# Learned estimates of DFT results (not calculations)

FeH$_{2}$KO$_{6}$P$_{2}$ (space group R3, no. 146)
functional: ML-r2SCAN+U and HSE06
electronic permittivity: 2.74

B$_{4}$Lu$_{3}$O$_{18}$Rb$_{3}$S$_{2}$ (space group P6$_{3}$mc, no. 186)
functional: ML-HSE06 hybrid DFT
electronic permittivity: 2.62

ErRbS$_{4}$Si (space group P2$_{1}$2$_{1}$2$_{1}$, no. 19)
functional: ML-r2SCAN and r2SCAN+rVV10
electronic permittivity: 4.31

AgMo$_{2}$O$_{8}$Y (space group P$\bar{1}$, no. 2)
functional: ML-HSE06 hybrid DFT
electronic permittivity: 4.28

O$_{4}$STi (space group Pbcn, no. 60)
functional: ML-r2SCAN+U and HSE06
electronic permittivity: 4.19

LaV3O6 (space group P63)
functional: ML-HSE06, on the structure from r2SCAN+U
electronic permittivity: 4.92

CoMgO$_{6}$Si$_{2}$ (space group C2/c, no. 15)
functional: ML-HSE06 hybrid DFT
electronic permittivity: 2.95

CaO$_{7}$Sn$_{2}$Sr$_{2}$ (space group I4/mmm, no. 139)
functional: ML-HSE06 hybrid DFT
electronic permittivity: 3.58

MgO$_{6}$Sr$_{2}$W (space group R3, no. 146)
functional: ML-HSE06 hybrid DFT
electronic permittivity: 3.84

Zn2SnTiN4 (space group Pmn21)
functional: ML-r2SCANh
electronic permittivity: 6.27

CoCrWO6 (space group P312)
functional: ML-HSE06 hybrid DFT
electronic permittivity: 6.32

N$_{2}$O$_{2}$SrZr$_{2}$ (space group Pbcn, no. 60)
functional: ML-HSE06 hybrid DFT
electronic permittivity: 5.12

TlSr2SbO6 (space group P21/c)
functional: ML-r2SCAN meta-GGA
electronic permittivity by r2SCAN: 4.58

Mg$_{3}$SSe$_{2}$ (space group Immm, no. 71)
functional: ML-r2SCAN meta-GGA
electronic permittivity: 5.54

AgCaS$_{3}$Sc (space group P2$_{1}$/m, no. 11)
functional: ML-HSE06 hybrid DFT
electronic permittivity: 6.25

Ba$_{2}$In$_{2}$O$_{5}$ (space group Pbam, no. 55)
functional: ML-r2SCAN meta-GGA
electronic permittivity: 4.32

Rb6Ba4Lu4Zn9Se22 (space group P-1)
functional: ML-r2SCAN meta-GGA
electronic permittivity by r2SCAN: 5.29

NiO$_{3}$Sn (space group Cmcm, no. 63)
functional: ML-HSE06 hybrid DFT
electronic permittivity: 4.41

CuGa2AsSe2 (space group Cmc21)
functional: ML-r2SCAN meta-GGA
electronic permittivity: 11.2

F$_{6}$SiSr (space group R$\bar{3}$, no. 148)
functional: ML-r2SCAN meta-GGA
electronic permittivity by r2SCAN: 1.93

S$_{2}$Ti (space group C2, no. 5)
functional: ML-HSE06 hybrid DFT
electronic permittivity: 11.1

Se$_{4}$TaTl$_{3}$ (space group I$\bar{4}$3m, no. 217)
functional: ML-HSEsol
electronic permittivity: 7.05

CaGeO2 (space group P1)
functional: ML-HSE06, on the structure from r2SCAN+U
electronic permittivity: 4.39

Cd$_{3}$S$_{12}$SnZn$_{8}$ (space group P1, no. 1)
functional: ML-r2SCAN meta-GGA
electronic permittivity by r2SCAN: 5.90